Output of a DFT surrogate for materials that may not exist (not simulated directly).

compound & space group & functional & predicted band gap [eV] \\
\hline
Mg3SbP & P2_1/m, No. 11 & ML-HSE06 & 1.3 \\
C20H8Br2O2 & P2_1/c, No. 14 & ML-HSE06 & 2.0 \\
LiAgNpBr6 & P-31c, No. 163 & ML-HSE06 & 2.5 \\
MAX-phase Ti2GaN & - & ML-HSE06 & 0.0 \\
Ba6Mg2Sc2TcN9 & P-1, No. 2 & ML-HSE06 & 1.3 \\
GaCrGeO6 & P4_2nm, No. 102 & ML-HSE06 & 1.2 \\
LaB4SbO9 & C2, No. 5 & ML-HSE06 & 5.6 \\
Ge3Te2S & P-3m1, No. 164 & ML-HSE06 & 0.2 \\
SrIrO4 & I4_1/a, No. 88 & ML-DD-r2SCANH with spin-orbit coupling & 2.2 \\
La3Bi5O8I4Cl4 & P4mm, No. 99 & ML-HSE06 & 2.2 \\
Y2TiN2 & Pnma & ML-HSE06 & 0.0 \\
TaSb7Se13 & R3m, No. 160 & ML-HSE06 & 0.6 \\
Ag2UO2(AsO4)2 & C222, No. 21 & ML-HSE06 & 2.3 \\
Ba3C6F5 & P3m1, No. 156 & ML-HSE06 & 0.0 \\
CuHgBeAlTe4 & Pc & ML-G0W0 with spin-orbit coupling & 1.7 \\
K2SrCdF6 & P2_1/c, No. 14 & ML-HSE06 & 7.0 \\
2M-CaZrTi2O7 & - & ML-HSE06 & 5.0 \\
Cs2Pu3S6 & P6_3mc, No. 186 & ML-HSE06 & 0.0 \\
Ga7PN6 & R3 & ML-DD-RSH-CAM with spin-orbit coupling & 3.1 \\
Na2MnOF2 & I4/mmm, No. 139 & ML-HSE06 & 3.2 \\
RaCaTi2O6 & Fm-3m, No. 225 & ML-HSE06 & 3.2 \\
CdBe3(CN2)4 & I-42m & ML-HSE06 & 4.4 \\
Na2Ca3U2Ta4O20 & P6_3/mmc, No. 194 & ML-HSE06 & 3.7 \\
SnVF7 & P2_1/m, No. 11 & ML-GW (G0W0@r2SCAN) & 4.0 \\
H13C8N4O2 & P312 & ML-HSE06 & 3.9 \\
Sc2RuGeSi & C2/m & ML-HSE06 & 0.0 \\
Bi2H7N7 & Pnma, No. 62 & ML-HSE06 & 2.9 \\
Ni4Na3AlSe8 & P1, No. 1 & ML-GW (G0W0@r2SCAN) & 0.8 \\
ScSi20H10O5F9 & P3m1, No. 156 & ML-HSE06 & 2.5 \\
ordered V3In0.25Ga0.75N & R-3, No. 148 & ML-HSE06 & 0.0 \\
Ga2P2HCl & Pmn2_1, No. 31 & ML-HSE06 & 2.8 \\
AlReS2 & P6_3/mmc, No. 194 & ML-HSE06 & 0.8 \\